formula & symmetry & method & Fermi velocity v$_F$ (rms) [×10⁵ m/s] \\
\hline
Sb$_3$Zn & Pm-3m, no. 221 & ML-r2SCAN & 12.2 \\
Ba$_5$Pd$_2$Au & I4/mcm, no. 140 & ML-r2SCAN & 2.57 \\
Ga$_4$NbMo$_5$ & P4/mmm, no. 123 & ML-r2SCAN & 4.51 \\
MnPd$_2$Ge & P6$_3$/mmc, no. 194 & ML-r2SCAN & 6.76 \\
CuRh$_3$Zn & Cmcm, no. 63 & ML-r2SCAN & 2.72 \\
Y$_8$Sn$_3$AsS$_4$ & R-3m, no. 166 & ML-r2SCAN & 5.63 \\
Hf2TiNi3 & Pmmn & ML-r2SCAN & 2.96 \\
La15Sc2Zn3O5 & P-62c & ML-r2SCAN+rVV10 & 2.09 \\
YMg$_4$Zn$_2$ & Cmmm, no. 65 & ML-r2SCAN & 7.59 \\
Tl5In6Sb & Immm & ML-r2SCAN & 9.5 \\
Fe$_4$Cu$_3$Ru$_2$Rh$_9$ & I4mm, no. 107 & ML-r2SCAN & 2.58 \\
CrNi2Pa & Pmmn & ML-r2SCAN & 2.25 \\
Zr$_5$Ru$_4$Cu & P4/mmm, no. 123 & ML-r2SCAN & 4.87 \\
Sr12Ca4Mg3AgP20 & C2 & ML-r2SCAN & 2.27 \\
TiMgAgNi & P3m1 & ML-r2SCAN & 3.54 \\
La$_8$P$_4$Se$_3$S & R-3m, no. 166 & ML-r2SCAN+rVV10 & 6.58 \\